## MoCr3 (Pmmn, no. 59)
ML-r2SCAN results
CIE L*: 81

## LiMo6Se8 (R-3, no. 148)
ML-r2SCAN results
CIE L*: 70

## PtBiSb (P2_13, no. 198)
ML-r2SCAN results
CIE L*: 83

## ZrPtCu (I4mm, no. 107)
ML-r2SCAN results
CIE L*: 73

## Sc2AgSn (Fm-3m, no. 225)
ML-r2SCAN results
CIE L*: 73

## Hf3FeCo2N (P4mm, no. 99)
ML-r2SCAN results
CIE L*: 75

## Zr6Zn5Sn (Immm, no. 71)
ML-r2SCAN results
CIE L*: 76

## Ti2ZnAl2 (C2/m, no. 12)
ML-r2SCAN results
CIE L*: 76

## Ca4Zn7In7Ga6 (P2/m, no. 10)
ML-r2SCAN results
CIE L*: 87

## Sc4Au5Mg (P4/mmm, no. 123)
ML-r2SCAN results
CIE L*: 73

## Nb2AuSn (P4/mmm)
ML-r2SCAN results
CIE L*: 76

## Sc2Mg2CuPt2Zn (P-4m2, no. 115)
ML-r2SCAN results
CIE L*: 74